All results below come from a machine-learned surrogate that estimates what the named method would give; none is a calculation or measurement. Some random noise has been added.

For the pairing energy for neutral defects (positive if bound) of the complex formed by Pt substituting for Si and S substituting for C in zinc blende SiC, surrogate HSE yields about 3.0 eV.
The surrogate r²SCAN prediction for the work of separation of the Mo(110)/Ti-terminated PbTiO3(100) junction incorporating N impurities at 4.6e14 cm⁻² (remark: not checked against measurements) is 0.91 J/m2.
Evaluating the bulk-to-interface segregation energy for the O_i defect at an interface site in the Hf (hcp)/Si(001) stack (remark: an idealized interface) with surrogate r²SCAN gives about -2.4 eV.
For Ca(001) bonded to ScB2(10-11) with H impurities at 2.4e14 cm⁻² in between (remark: this method has passed no lab check, and failed one on pairs that react), the relaxed film-substrate work of separation at the surrogate r2SCAN+rVV10 level of theory is 1.49 J/m2.
Entry for Ti-terminated Ti2AlC(0001) covered first with 6.9e14 N atoms per square centimetre and then with Tl(0001) (remark: this method has passed no lab check, and failed one on pairs that react): surrogate r2SCAN+rVV10 work of separation = 1.1 J/m2.
